| crystal | space group | system | functional | solution enthalpy referenced to the pure solute element [eV] |
|---|---|---|---|---|
| cubic Fe (elemental iron) | Fm$\bar{3}$m | single silicon impurity atom | ML-DFT (r2SCAN) | -1.00 |
| cubic W (wolfram) | Pm$\bar{3}$n | single rhodium impurity atom | ML-DFT (r2SCAN) | -0.01 |